Machine-learning estimates, not calculations

Compound	Theory	Ideal work of separation (W_sep) [J m⁻²]
cubic Rb2TeCl6(110) on monoclinic Cu2SiS3(010)	estimated r2SCAN+rVV10	0.4
cubic LaPb3(100) on L12 ScRh3(100)	estimated r2SCAN+rVV10	3.2